# Approximate values from a learned model for materials that may not exist (not simulated directly)

Calculations on the MgTiC3O9(11-20) surface [P-6c2] with ML-r2SCAN yield an ionization potential of 7.84 eV.

With ML-r2SCAN+rVV10, we obtain for the Rh(100)/ML GaS contact a Wad (unrelaxed) of 1.46 J m-2.

With ML-r2SCAN, we obtain for amorphous SiO2/HfO2 with an oxide layer of 75% Ti and 25% Ac (remark: a learned potential made the glass; this method failed a lab check; the HfO2 is largely crystalline) a threshold voltage shift of -0.238 V.

Calculations on C24H20Br2N2O4 [P-1] with ML-r2SCAN+rVV10 yield a conduction-band effective mass of 6.6 m0.

Calculations on Pt(001) on VC(110) (rock salt structure) with ML-r2SCAN+rVV10 (remark: this method failed a lab check) yield a work of separation of 4.76 J m-2.

Calculations on the interface between PtTe and AlN(0001) with ML-r2SCAN with HSE06 band edges (remark: this method failed a lab check) yield an electron Schottky barrier of 2.22 eV.

Calculations on the SrAg2SiSe4(100) surface [I-42m] (from the bulk band edges) with ML-r2SCAN+rVV10 yield an ionization potential of 4.74 eV.

Calculations on a neutral vacancy on the Se sublattice in Ga4SnSe7 (gallium tin selenide) [Pmn21] (at the Se-rich extreme) with ML-r2SCAN+rVV10 yield an E_f of 1.95 eV.